Compound  Space group  Functional  Interband ε2 (2 eV)
orthorhombic ScCrFe3Ge2Ir6  Pmm2, #25  ML-r2SCAN meta-GGA  27.3